Estimates, from a fitted model

For each compound: ML-estimated fundamental band gap [eV]; ML-estimated Debye temperature Θ_D [kelvin]; ML-estimated enthalpy of formation [eV/atom]; ML-estimated highest optical phonon frequency [cm-1]; ML-estimated volume per atom [Å³/atom]
HgNa$_{12}$Ge$_{5}$S$_{17}$ 2.94, 239, -0.99, 439, 23.4
Zn$_{3}$In$_{2}$O$_{6}$ 2.87, 404, -1.83, 614, 12.56
CsCd$_{4}$Ga$_{5}$Te$_{11.97}$S$_{0.03}$ 1.66, 162, -0.53, 241, 32.8
strontium manganese diphosphate (SrMnP$_{2}$O$_{7}$) 5.57, 436, -2.81, 1202, 12.64
Ag3SbF8 3.51, 196, -1.81, 558, 14.48
GeSb4Se7 0.79, 202, -0.27, 216, 26.2
Na$_{2}$BeGeS$_{4}$ 3.62, 315, -1.06, 556, 20.3
LiCs$_{2}$BH$_{6}$ 4.88, 216, -0.41, 2065, 16.36
monoclinic As$_{0.6}$Lu$_{0.4}$O$_{2}$ (C2/m) 5.22, 437, -2.41, 900, 12.45
CoH$_{5}$CI$_{2.31}$Br$_{0.69}$N$_{2}$ 2.41, 177, -0.34, 2816, 17.88
Pt$_{3}$SiS$_{5}$ 1.39, 253, -0.54, 561, 18.52
Fe$_{4}$Sc$_{3}$Ce$_{3}$S$_{4}$O$_{27}$ 2.49, 436, -2.54, 1160, 12.74
Cs$_{3}$NdBr$_{5.94}$Cl$_{0.06}$ 5.10, 117, -2.18, 172, 43.1
CdAgGdSb$_{2}$ 0.30, 198, -0.54, 173, 26.4
Cs$_{2}$ZnSi$_{0.24}$Ge$_{2.76}$Se$_{8}$ 2.30, 162, -0.75, 403, 30.7
PdNaTe$_{3}$ 0.57, 153, -0.44, 197, 28.0
Sn$_{0.45}$In$_{0.55}$Bi$_{2}$Te$_{4}$ 0.25, 151, -0.26, 147, 32.9
Sm$_{0.95}$Cr$_{0.05}$N 1.27, 409, -1.67, 413, 15.68
Mn0.7Co0.3I2O6 2.98, 247, -0.72, 849, 14.75
Mo$_{3}$SnDyCsSe$_{10}$ 0.75, 185, -0.90, 339, 26.6
Sc2Se3 (Fddd) 1.53, 297, -1.91, 285, 23.9
Zn$_{0.25}$Cd$_{0.75}$Te 1.63, 173, -0.52, 172, 31.9
Cu$_{3}$Ba$_{2}$RbO$_{5}$ 1.17, 279, -1.69, 636, 17.44
FeSr$_{2}$H$_{6}$O$_{6}$ 3.00, 389, -1.73, 3621, 9.61